Estimated by a model fitted to DFT

Formula  Space group  System  Theory  Remark  Result
GaN  -  V_N-V_N associate  ML-hybrid DFT (HSE06)  shallow levels aren't counted  transition level below conduction band (+1/0) 0.72 eV
monoclinic ZrO2  #14  Ge_Zr-C_i associate  estimated hybrid DFT (HSE06)  shallow levels aren't counted  transition level below conduction band (+2/0) 2.13 eV